formula & symmetry & case & functional & remark & result \\
\hline
MgTiCrFe3F12 & P-3 & absolute temperature 300 K & ML-r2SCAN+U+rVV10 & - & lattice thermal conductivity κ_pure of isotopically pure material 3.9 W/m·K \\
FrAs2S4 & P-1 & Li at the S position (Li_S) & ML-r2SCAN with HSE06 band edges & further charges may be stable & acceptor ionization energy (−1/0) 1.30 eV \\
Be3GePN5 & P-4 & (1 0 0) face & ML-r²SCAN & - & surface energy 2.99 J/m² \\
non-crystalline silicon titanium oxide (Ti/(Si+Ti) = 0.11) & - & - & ML-r2SCAN with HSE06's shift & a learned potential made the glass; this method failed a lab check & predicted E_Tauc 5.19 eV \\
Rb2Ag2ZrTe4 & C222 & - & ML-r2SCAN+rVV10 & - & electron band mass 0.68 m₀ \\
HfSnSe3 & Pnma & C interstitial defect (C_i) & an ML model of the study of a defect (r2SCAN+rVV10, against HSE06's band edges) & further charges may be stable & ΔHf of the defect at EF = E_VBM + Eg/2 in its most favorable growth limit 3.21 eV \\
Mg2PN3 & Cmc21 & C on N's site & ML-HSE06 & further charges may be stable & E(0/+1) - E_VBM 0.10 eV \\
Ba4Sb2Se & Fd-3m & absolute temperature 300 K & ML-r2SCAN+rVV10 & - & lattice thermal conductivity κ_pure of isotopically pure material 1.31 W/m·K \\
Mg5WIr6 & Immm & - & ML-r²SCAN & - & modulus of rigidity (G) 98 GPa \\
film of cubic YPt3(111) on tetragonal MgF2(100) & - & - & ML-r2SCAN+rVV10 & this method failed a lab check & work of separation 0.71 J/m² \\
AgMg(110) in contact with Ta3N5(011) & - & - & ML-r2SCAN+rVV10 & this method failed a lab check & work of separation 1.26 J/m² \\
CuAu2S4 & P2/m & H interstitial defect (H_i) & ML-r2SCAN with HSE06 band edges & further charges may be stable & E(0/+1) - E_VBM 0.72 eV \\
Hf3Ni3As4 & I-43d & - & ML-r2SCAN+rVV10 & - & formation energy from the elements -0.87 eV per atom \\
CuPd(110) in contact with Ta2Si(101) & - & - & ML-r2SCAN+rVV10 & this method failed a lab check & work of separation 4.19 J/m² \\
cubic Cs2TeCl6(100)/B1 LuN(100) stack & - & - & ML-r2SCAN+rVV10 with HSE06 band edges & - & VBO (film relative to the substrate) -2.33 eV \\
Hf2TaAl & P4/mmm & - & ML-r²SCAN & - & bulk modulus B0 130 GPa \\
K2Cu2(WO3)3 & P-1 & - & ML-r2SCAN+U & - & formation energy from the elements -1.86 eV per atom \\
Co3Rh on top of amorphous Al2O3 & - & - & ML-r²SCAN & a learned potential made the glass & unrelaxed W_sep 1.60 J/m² \\
BiIrSe & P213 & As on Se's site & ML-HSE06 & further charges may be stable & acceptor ionization energy (−1/0) 0.00 eV \\
Pt7Cu–AlGaN2(10-10) interface & - & - & ML-r²SCAN & - & interface energy per unit area 1.52 J/m² \\
non-crystalline Zr0.91H0.09 (ρ = 2.343 g/cm³) & - & - & ML-r2SCAN+rVV10 & a learned potential made the glass & formation energy per atom (E_form) 0.08 eV per atom \\
Ca2Y2Te5 & P-3m1 & missing Te atom (v_Te) & ML-HSE06 & further charges may be stable & acceptor ionization energy (−1/0) 1.87 eV \\
HoThGa6Ir2 & R-3m & - & ML-r²SCAN & - & formation energy from the elements -0.69 eV per atom \\
CsKGa2F8 & I4122 & - & ML-r²SCAN & - & modulus of rigidity (G) 15.4 GPa \\
ZnHf & P21/m & (1 0 -1) face & ML-r²SCAN & - & workfunction 4.05 eV \\
Ca5LaGa2BiSe6O24 & P-1 & - & ML-r²SCAN & - & electron band mass 3.2 m₀ \\
VAgGeO4F3 & P2 & - & ML-r2SCAN+U+rVV10 & - & electron band mass 5.9 m₀ \\
NaPaI6 & R-3m & - & ML-r2SCAN+rVV10 & - & static k value 7.8 \\
Sc2AgZn3 & Pmm2 & - & ML-r²SCAN & - & plasma frequency ωp 4.63 eV \\
Sc3RhTe2 & C2/m & - & ML-r²SCAN & - & formation energy from the elements -1.15 eV per atom \\
Li3YMn2Th2N6 & Pc & (0 1 0) face & ML-r²SCAN & - & ionization potential (IP) 2.74 eV \\
Na2BiTaO6 & P21/c & - & ML-HSE06 & - & predicted VBM–CBM gap 2.85 eV \\